ML estimates for materials that may not exist:

| formula | symmetry | case | theory | remark | result |
|---|---|---|---|---|---|
| Ta15MnFe2Sn8Mo4 | Immm | Mo–Ta antisite pair, charge: 0 | ML-r2SCAN meta-GGA | - | antisite pair formation energy (nearby sites) -0.26 eV |
| Ni(111) on TiSi2(001) (C49 type) | - | - | ML-r2SCAN+rVV10 | this method failed a lab check | work of separation 4.33 J m-2 |
| NaBiCl4 | P2/c | - | ML-HSE06 hybrid DFT | - | predicted E_g 4.46 eV |
| Zr7Ti4IrO24 | Pm | - | ML-r2SCAN meta-GGA | - | formation energy from the elements -3.32 eV atom⁻¹ |
| Rh5ZnIn4 | P4/mmm | - | ML-r2SCAN meta-GGA | - | formation energy from the elements -0.51 eV atom⁻¹ |
| YSF(10-10) on a GaAs(111)B substrate | - | - | ML-r2SCAN+rVV10 | this method failed a lab check | work of separation 0.58 J m-2 |
| Pr2NiGeO6 | P21/c | (0 1 0) slab | ML-r2SCAN+U | - | γ_surf 1.39 J m-2 |
| In0.3125Ga0.6875As0.1875Sb0.8125/InAs0.5P0.5 on Zn0.3125Cd0.6875Se(001) | - | - | ML-HSE06 with spin–orbit coupling | this method failed a lab check | valence band offset (In0.3125Ga0.6875As0.1875Sb0.8125 relative to InAs0.5P0.5) 0.92 eV |
| HfZrRhCu | F-43m | - | ML-r2SCAN meta-GGA | - | intraband plasma frequency 4.37 eV |
| SeS2 | P1 | - | ML-r2SCAN+D4 | - | rigidity modulus 5.8 GPa |
| Hg0.125Mg0.875S0.75Te0.25/Al0.0625Ga0.9375As0.125Sb0.875 on InAs(001) | - | - | ML-HSE06 with spin–orbit coupling | this method failed a lab check | conduction band offset (Al0.0625Ga0.9375As0.125Sb0.875 relative to Hg0.125Mg0.875S0.75Te0.25) -0.04 eV |
| amorphous Zn0.43In0.28Hf0.17Si0.12O1.43 | - | - | ML-r2SCAN+rVV10 | a learned potential made the glass | energy of formation -2.27 eV atom⁻¹ |
| ordered Ga0.25Al1.75O3 | R-3 | Ge interstitial | an ML model of the study of a defect (r2SCAN, against HSE06's band edges, with one trapped carrier's self-interaction removed) | further charges may be stable | defect formation energy E_f (E_F at midgap, most favorable chemical potentials) 7.01 eV |
| ZnB2O4 | C2/c | (1 0 0) slab, from the bulk band edges | ML-HSE06 hybrid DFT | - | ionization potential 7.88 eV |
| ZrGeTe4(010)/Rb2CaH4(001) heterostructure, coincidence cell 2 | - | - | ML-r2SCAN+rVV10 with HSE06 band edges | - | valence band offset (ZrGeTe4 relative to Rb2CaH4) 0.84 eV |
| Pb3Ta4O13 | R3m | - | ML-r2SCAN meta-GGA | - | static relative permittivity 108 |
| amorphous Zn0.55Ga0.37In0.08Ox | - | - | ML-r2SCAN meta-GGA | a learned potential made the glass | total dielectric constant (electronic + ionic) 12.5 |
| MgGeP2(001)/SrZnF4(001) heterostructure | - | - | ML-r2SCAN+rVV10 with HSE06 band edges | - | valence band offset (MgGeP2 relative to SrZnF4) 5.20 eV |
| amorphous Al0.63Si0.14Y0.14Ta0.09O1.66 | - | - | ML-r2SCAN+rVV10 | a learned potential made the glass | energy of formation -3.26 eV atom⁻¹ |
| Ga2AlCrTe6 | R-3 | - | ML-r2SCAN meta-GGA | without LO-TO splitting | ω_max(Γ) 284 cm^-1 |
| amorphous P0.57Te0.37As0.06 | - | - | ML-r2SCAN with HSE06's shift | a learned potential made the glass; this method failed a lab check | predicted Tauc gap 0.59 eV |
| KNbxSb1−xO3 (x = 0.5)/AgNbO3 heterojunction grown on NaTa0.25Nb0.75O3(001) | - | - | an ML model of a dielectric-dependent hybrid with spin–orbit coupling | this method failed a lab check | valence band offset (KNb0.5Sb0.5O3 relative to AgNbO3) -1.45 eV |
| AuGeN | P63cm | neutral missing N atom, under nitrogen-rich conditions | ML-r2SCAN meta-GGA | - | formation enthalpy 1.66 eV |
| HfV3C2As2 | P3m1 | - | ML-r2SCAN meta-GGA | - | bulk modulus 198 GPa |
| Mg3ZnN | Pm-3m | neutral missing N atom, under nitrogen-rich conditions | ML-r2SCAN meta-GGA | - | formation enthalpy 2.96 eV |
| ZrPtP | Pnma | (0 0 1) slab | ML-r2SCAN meta-GGA | - | work function Φ 4.40 eV |
| β-(InxGa1−x)2O3 (x = 0.25)/β-Al1.25In0.5Ga0.25O3 heterojunction grown on β-Sc2O3(010) | - | - | an ML model of a dielectric-dependent hybrid with spin–orbit coupling | this method failed a lab check | conduction band offset (β-Al1.25In0.5Ga0.25O3 relative to β-In0.5Ga1.5O3) 0.88 eV |
| amorphous Ge22Te57Se21 | - | - | ML-r2SCAN+rVV10 | a learned potential made the glass | E-modulus 18.0 GPa |
| LaPtZn | Pnma | - | ML-r2SCAN meta-GGA | - | formation energy from the elements -0.97 eV atom⁻¹ |
| largely disordered HfRu on an a-ZrO2 substrate | - | - | ML-r2SCAN meta-GGA | a learned potential made the glass; this method failed a lab check | effective work function 3.71 eV |
| RbNa3Al6N8O3 | P-4m2 | - | ML-r2SCAN+rVV10 and HSE06 | - | high-frequency dielectric constant 3.23 |
| amorphous In0.5Ta0.5O1.71N0.19 on InAlAs2 | - | - | ML-r2SCAN with hybrid band edges | a learned potential made the glass; this method failed a lab check | conduction band offset (In0.5Ta0.5O1.71N0.19 relative to InAlAs2) 0.28 eV |